crystal & theory & valence offset (film less substrate) [eV] \\
\hline
I-42d CaGeN2(100) on I4/mmm Ba2ZrO4(001) & ML-r²SCAN+rVV10 with HSE06 band edges & 1.39 \\